Values estimated by a neural network for known or invented materials (not calculations)

Q: What does ML-r2SCAN with HSE06 band edges give for K_Ba in BZO (BaZrO3) (#167) (growth conditions giving the lowest defect formation energy) (remark: further charges may be stable)?
A: The formation energy (EF = Eg/2) is -0.63 eV.

Task: estimate the ML-r2SCAN+rVV10 with HSE06 band edges result for C_Al in GaAlSb2 (#122) (growth conditions giving the lowest defect formation energy) (remark: further charges may be stable).
Answer: formation energy (EF = Eg/2) 3.07 eV

Q: What does ML-r2SCAN with HSE06 band edges give for F_S in Zn3TeS2 (#9) (growth conditions giving the lowest defect formation energy) (remark: further charges may be stable)?
A: The formation energy (EF = Eg/2) is 1.17 eV.

Q: What does ML-r2SCAN with HSE06 band edges give for Cd on Ho's site in HoTaO4 (C2/c) (in the growth that favours it most) (remark: further charges may be stable)?
A: The formation energy (EF = Eg/2) is 0.21 eV.

Q: What does ML-r2SCAN with HSE06 band edges give for Nd replacing H in (H3O)ClO4 (No. 14) (in the growth that favours it most) (remark: further charges may be stable)?
A: The formation energy (EF = Eg/2) is 3.81 eV.

Q: What does ML-r2SCAN with HSE06 band edges give for an indium substitutional on terbium in Tb$_2$S$_3$ (terbium sulfide) (C2/m, No. 12) (growth conditions most conducive to defect formation) (remark: further charges may be stable)?
A: The formation energy (EF = Eg/2) is 0.50 eV.

Task: estimate the ML-r2SCAN with HSE06 band edges result for O_P in CdSnAsP (#24) (growth conditions giving the lowest defect formation energy) (remark: further charges may be stable).
Answer: formation energy (EF = Eg/2) 1.67 eV

Q: What does ML-r2SCAN+rVV10 with HSE06 band edges give for Nb on Mo's site in WMoS4 (P-6m2) (in the growth that favours it most) (remark: further charges may be stable)?
A: The formation energy (EF = Eg/2) is -0.36 eV.

Q: What does an ML model of the study of a defect (r2SCAN, against HSE06's band edges, with one trapped carrier's self-interaction removed) give for F_Te in Ba3Te2O9 (#194) (remark: further charges may be stable)?
A: The defect formation energy at mid-gap under the most favorable growth conditions is 5.03 eV.

Task: estimate the ML model of the study of a defect (r2SCAN+rVV10, against HSE06's band edges) result for O_As in In5AsP4 (#36) (remark: further charges may be stable).
Answer: defect formation energy at mid-gap under the most favorable growth conditions 1.53 eV

Q: What does ML-r2SCAN+rVV10 with HSE06 band edges give for V_Se in Bi2Se2Te (#62) (growth conditions giving the lowest defect formation energy) (remark: further charges may be stable)?
A: The formation energy (EF = Eg/2) is 0.44 eV.

Task: estimate the ML-r2SCAN with HSE06 band edges result for K on Ba's site in BaLa2S4 (Fddd) (in the growth that favours it most) (remark: further charges may be stable).
Answer: formation energy (EF = Eg/2) 0.20 eV

Q: What does ML-r2SCAN+rVV10 with HSE06 band edges give for Ge_Ga in Ga3InSb4 (#215) (growth conditions giving the lowest defect formation energy) (remark: further charges may be stable)?
A: The formation energy (EF = Eg/2) is 0.51 eV.

Q: What does ML-r2SCAN+rVV10 with HSE06 band edges give for Sm_Hg in mercuric selenide (HgSe) (#154) (growth conditions giving the lowest defect formation energy) (remark: further charges may be stable)?
A: The formation energy (EF = Eg/2) is 0.88 eV.

Q: What does an ML model of the study of a defect (r2SCAN, against HSE06's band edges) give for Be_B in AgHg2BS4 (#31) (remark: further charges may be stable)?
A: The defect formation energy at mid-gap under the most favorable growth conditions is 0.50 eV.

Task: estimate the ML model of the study of a defect (r2SCAN, against HSE06's band edges) result for Ru_i in AgCu3I4 (#31) (remark: further charges may be stable).
Answer: defect formation energy at mid-gap under the most favorable growth conditions 2.93 eV

Task: estimate the ML-r2SCAN+rVV10 with HSE06 band edges result for Cu_Cd in CdGaAsSe (#15) (growth conditions giving the lowest defect formation energy) (remark: further charges may be stable).
Answer: formation energy (EF = Eg/2) 0.58 eV

Q: What does ML-r2SCAN with HSE06 band edges give for Na vacancy in NaYTe4O10 (P42/nbc) (in the growth that favours it most) (remark: further charges may be stable)?
A: The formation energy (EF = Eg/2) is 0.35 eV.

Q: What does ML-r2SCAN with HSE06 band edges give for F on O's site in BiMgVO5 (P21/c) (in the growth that favours it most) (remark: further charges may be stable)?
A: The formation energy (EF = Eg/2) is 0.04 eV.

Task: estimate the ML-r2SCAN+rVV10 with HSE06 band edges result for In_Sb in Ba2GeSb4S10 (#135) (growth conditions giving the lowest defect formation energy) (remark: further charges may be stable).
Answer: formation energy (EF = Eg/2) 0.58 eV

Task: estimate the ML-r2SCAN with HSE06 band edges result for N_O in NaVO2F2 (#4) (growth conditions giving the lowest defect formation energy) (remark: further charges may be stable).
Answer: formation energy (EF = Eg/2) 3.18 eV

Q: What does ML-r2SCAN with HSE06 band edges give for Si on Al's site in Al7BN8 (Cm) (in the growth that favours it most) (remark: further charges may be stable)?
A: The formation energy (EF = Eg/2) is -0.69 eV.

Task: estimate the ML-r2SCAN with HSE06 band edges result for As_Ge in germania (GeO2) (#152) (growth conditions giving the lowest defect formation energy) (remark: further charges may be stable).
Answer: formation energy (EF = Eg/2) -0.05 eV

Q: What does ML-r2SCAN with HSE06 band edges give for Mg vacancy in Mg2GeS4 (Pnma) (in the growth that favours it most) (remark: further charges may be stable)?
A: The formation energy (EF = Eg/2) is 1.34 eV.